Predictions of a model fitted to DFT.

When the (As_Si + Si_As) defect complex in AsNb2Si3 [P4mm] (charge: 0) is calculated with ML-r2SCAN, the E_f (close antisite pair) is 0.7 eV. When Pd and Ti on each other's sites in Ti2Pd [I4/mmm] (charge: 0) is calculated with ML-r2SCAN, the E_f (close antisite pair) is 1.5 eV. We ran ML-r2SCAN on the (Dy_Mn + Mn_Dy) defect complex in B6Dy20Mn3 [Fm-3m] (charge: 0) and found that its E_f (close antisite pair) is 1.5 eV. We ran ML-r2SCAN on Nd/As site exchange in NdScAs24Os8 [P422] (charge: 0) and found that its E_f (close antisite pair) is 3.9 eV. When Ga and Rh on each other's sites in RhIn2Ga [P42/mnm] (charge: 0) is calculated with ML-r2SCAN, the E_f (close antisite pair) is 1.6 eV. We ran ML-r2SCAN on Li and Zn on each other's sites in Li2ZnSiSe4 [Pmn21] (charge: 0) and found that its E_f (close antisite pair) is 0.4 eV. We ran ML-r2SCAN on the (Mn_Cr + Cr_Mn) defect complex in CrMnO5 [Pnma] (charge: 0) and found that its E_f (close antisite pair) is 1.3 eV. When Cu and Al on each other's sites in CuAlO2 [P63/mmc] (charge: 0) is calculated with ML-r2SCAN, the E_f (close antisite pair) is 3.8 eV.